Estimates for ideal, clean interfaces

| Formula | Functional | Remark | Work of separation [J/m²] |
|---|---|---|---|
| Ba(110) on Si-ended Mo5Si3(110) (W5Si3 structure) | ML-r2SCAN+rVV10 | this method has passed no lab check, and failed one on pairs that react | 1.9 |
| Sb$_2$Te (0001) with a Hf$_3$AlN (001) overlayer | ML-r2SCAN+rVV10 | - | 1.87 |
| ZnSnAs$_2$ (110) with a Ta (100) overlayer | ML-r2SCAN+rVV10 | this method failed a lab check: work of separation | 2.93 |
| Ag$_2$O (110) with a LaRh (010) overlayer | ML-r2SCAN+rVV10 | this method failed a lab check: work of separation | 3.15 |
| Ir$_3$Ge$_7$ (110) with an AuSn (0001) overlayer | ML-r2SCAN+rVV10 | - | 2.06 |
| SrZnO$_2$ (101) with a CaBr$_2$ (100) overlayer | ML-r2SCAN+rVV10 | - | 0.33 |
| Cr$_2$AlC (0001) with a TaRu (110) overlayer | ML-r2SCAN+rVV10 | - | 5.38 |
| Fm-3m NiSi2(110) on P63/mmc La(0001) | ML-r2SCAN+rVV10 | - | 2.75 |
| Pmmn CuTe(001) on Pa-3 PdSb2(111) | ML-r2SCAN+rVV10 | - | 0.93 |
| Y$_3$TaO$_7$ (010) with a Fe (100) overlayer | ML-r2SCAN+rVV10 | this method failed a lab check: work of separation | 0.75 |
| TiAl (101) with a Mo$_5$Ge$_3$ (100) overlayer | ML-r2SCAN+rVV10 | - | 2.8 |
| Ni (001)–fluorite-structured ThO$_2$ (110) interface | ML-r2SCAN+rVV10 | this method failed a lab check: a work of adhesion's change between two substrates | 1.46 |